formula; symmetry; system; method; remark; result
RbFeF4; P4/mbm; -; ML-HSE06; -; high-frequency relative permittivity 2.30
amorphous Sc26Ga8Se48Te18; -; -; an ML model of a learned potential; -; mass per unit volume 4.54 g cm⁻³
ErSbO3; R-3c; -; ML-r2SCAN, quasi-harmonic to first order; -; average linear CTE at 300 K (r2SCAN) 3.7 ×10⁻⁶ K⁻¹
a-Ti₀.₆₁Ba₀.₂₆Nb₀.₁₃Ox; -; -; ML-r2SCAN+rVV10; a learned potential made the glass; density (d) 4.49 g cm⁻³
Dy3Si6Sn5; Immm; -; ML-r2SCAN+rVV10; -; formation energy per atom -0.32 eV atom⁻¹
Zn(0001) contact to 1L GeSe; -; -; ML-r2SCAN+rVV10; -; unrelaxed interfacial cleavage energy 0.59 J m-2
a-Se₀.₅₆Sb₀.₃₂Ge₀.₁₂; -; -; ML-r2SCAN; a learned potential made the glass; static dielectric constant ε_0 21.7
Sn₂Ru₃CuPt; I4, #79; -; ML-r2SCAN; -; G-modulus 74 GPa
GaPtCa(121); Pnma, #62; -; ML-r2SCAN; -; r²SCAN adsorption energy of H -0.40 eV
Hf3TiO8; P-1; Nb on Ti's site; ML-r2SCAN with HSE06 band edges; further charges may be stable; ε(0/-) − E_v 4.27 eV
Au₃BaCs; Cmcm, #63; -; ML-r2SCAN; -; estimated bandgap 0.00 eV
WMgNaN₃(110); C2/m, #12; from the bulk band edges; ML-r2SCAN; -; E_vac − E_VBM 4.38 eV
NiTi13O28; C2/m; -; ML-r2SCAN+U+rVV10; -; G-modulus 97 GPa
In(101)–Sn-terminated CaSnO₃(010) (orthorhombic perovskite type) interface; -; -; ML-r2SCAN+rVV10 with HSE06 band edges; -; φ_Bn 1.01 eV
Rh₂P on BAs(001); -; -; ML-r2SCAN; -; interface energy E_int 0.97 J m-2
CuNi₄; I4/m, #87; -; ML-r2SCAN; -; Drude plasma frequency 5.94 eV
ordered Ba₀.₅Sr₀.₅Rh₃O₉; P1̄, #2; -; ML-r2SCAN+U; -; formation energy per atom -1.10 eV atom⁻¹
Ba6Mo3O14; P3; -; ML-r2SCAN; -; CBM effective mass 9.2 m_0
SnBeAsP; I2₁2₁2₁, #24; C_P; ML-HSE06; further charges may be stable; ε(0/-) − E_v 0.02 eV
AlGaO₃(011); P2₁/m, #11; -; ML-r2SCAN; -; surface energy per unit area 1.21 J m-2
KCaICl4; Pnma; -; ML-HSEsol; -; high-frequency relative permittivity 2.90
a-S₀.₃₉Ge₀.₃₂As₀.₂₉; -; -; ML-r2SCAN+D3; a learned potential made the glass; estimated gap without tail states 1.57 eV
La3AgGeS7; P63; S migration by the interstitial mechanism, path: the easiest; ML-HSE06 on a learned potential's paths; -; migration energy ΔE_m 0.45 eV
Ag₂F(011̄1) [P3̄m1] on top of Sb₂S₃(100) [Pnma]; -; -; ML-r2SCAN+rVV10 with HSE06 band edges; this method failed a lab check; φ_Bn 0.45 eV